Machine-learning estimates, not calculations

Calculations on a K(i)-K(i) pair in alpha-quartz SiO2 in #154 with ML-estimated HSE06 yield a binding energy (positive if they attract) (between neutral defects) of 3.9 eV.